ML estimates.

When a Hg₀.₃₁₂₅Cd₀.₆₈₇₅S/In₀.₅₆₂₅Ga₀.₄₃₇₅As heterostructure, pseudomorphic on In₀.₃₇₅Al₀.₆₂₅As(110) is calculated with ML-HSE06 with spin–orbit coupling (remark: this method failed a lab check), the valence band offset (first layer relative to the second layer) is -1.10 eV.
When a (1 3 0)-oriented orthorhombic O₄PtZr surface (space group Cmmm, #65) (from the bulk band edges) is calculated with ML-HSE06, the valence band maximum below the vacuum level is 6.93 eV.
When orthorhombic InLa₃Se₆ (space group Cmc2₁, #36) is calculated with ML-r²SCAN+rVV10 (remark: without LO-TO splitting), the ω_max(Γ) is 225 cm-1.
We ran ML-r²SCAN+rVV10 with HSE06 band edges on an α-Al (110) contact to rhombohedral NaHoS₂ (0001) (remark: this method failed a lab check; 4f levels left out) and found that its electron injection barrier is 1.27 eV.
When a (1 0 0)-oriented cubic NbO₃Sr surface (space group Pm3̄m, #221) is calculated with ML-r2SCAN, the specific surface energy is 1.26 J m⁻².
We ran ML-r2SCAN on monoclinic AsPV (space group C2/m, #12) and found that its bulk modulus B_0 is 143 GPa.
When orthorhombic GeLa (space group Pnma, #62) is calculated with ML-r2SCAN, the Drude plasma energy ħΩ_p is 2.74 eV.
When a (0 1 0)-oriented orthorhombic IrO₄Sc surface (space group Cmmm, #65) is calculated with an ML model of the study of adsorption in HSE06 (starting from r²SCAN's structures), the energy of hydrogen adsorption with the Heyd–Scuseria–Ernzerhof (HSE06) functional is -1.14 eV.
We ran ML-r2SCAN on Y12Ti3Fe2Pd3 (space group Fm-3m) and found that its Drude plasma energy ħΩ_p is 1.29 eV.
When Ge₇Sb₃Te₈₁Se₉ glass is calculated with ML-r²SCAN+D3 (remark: a learned potential made the glass), the form. energy is 0.08 eV atom⁻¹.
We ran ML-r²SCAN+rVV10 with HSE06 band edges on the β-Mg₂Si (111)/4H SiC (0001)A heterojunction and found that its valence band offset (film relative to the substrate) is 1.11 eV.
When amorphous Sb15Ag3S72Te10 is calculated with ML-r²SCAN+rVV10 (remark: a learned potential made the glass), the energy of formation from the elements is 0.03 eV atom⁻¹.